Within ML-PBEsol+U, Ba3CaPtO6 (space group R-3c) is found to have a high-frequency dielectric constant ε∞ of 4.87.

tetragonal Ga2SbAs (space group P-4m2) was studied in ML-HSEsol, where its high-frequency dielectric constant ε∞ equals 12.7.

hexagonal Y2AgBO4 (space group P-6m2) was studied in ML-DFT-HSE06, where its high-frequency dielectric constant ε∞ equals 4.12.

Ti2Cr3Te2Se3O25 (space group C2/c) was studied in ML-DFT-r2SCAN, where its high-frequency dielectric constant ε∞ equals 4.57.